Surrogate-model predictions

a VRh₃ (100)/YAg (111) junction was studied in ML-estimated r²SCAN+rVV10, where its ideal work of separation equals 3.27 J/m².
Within ML-estimated r²SCAN+rVV10, a body-centered cubic W (110)/MoGe₂ (001) junction is found to have an ideal work of separation of 4.27 J/m².
P21212 Pd7Se4(010) on Fm-3m Cu(111) was studied in ML-estimated r²SCAN+rVV10, where its ideal work of separation equals 2.44 J/m².
a Bi (011̄2)/Ta₅Ge₃ (110) junction was studied in ML-estimated r²SCAN+rVV10, where its ideal work of separation equals 2.14 J/m².
Within ML-estimated r²SCAN+rVV10, a Na₂Te (110)/YTaO₄ (010) junction is found to have an ideal work of separation of 0.5 J/m².
a TmMg (100)/YAg (110) junction was studied in ML-estimated r²SCAN+rVV10, where its ideal work of separation equals 2.08 J/m².
a MgB₂ (101̄1)/WSi₂ (101) junction was studied in ML-estimated r²SCAN+rVV10, where its ideal work of separation equals 3.97 J/m².
an Ag (110)/Mo₅Ge₃ (110) junction was studied in ML-estimated r²SCAN+rVV10, where its ideal work of separation equals 2.42 J/m².
Within ML-estimated r²SCAN+rVV10, P42/mnm IrO2(101) on P42/mnm RuO2(101) is found to have an ideal work of separation of 4.35 J/m².
an Y₃Ge₅ (011)/Ba₃As₂O₈ (011̄5) junction was studied in ML-estimated r²SCAN+rVV10 (remark: this method failed a lab check: work of separation), where its ideal work of separation equals 1.05 J/m².
Within ML-estimated r²SCAN+rVV10, a Ba₂ZrS₄ (001)/La₂O₂S (0001) junction is found to have an ideal work of separation of 0.6 J/m².
Li (110) on top of BaF₂ (110) was studied in ML-estimated r²SCAN+rVV10 (remark: this method failed a lab check: a work of adhesion's change between two substrates), where its ideal work of separation equals 0.62 J/m².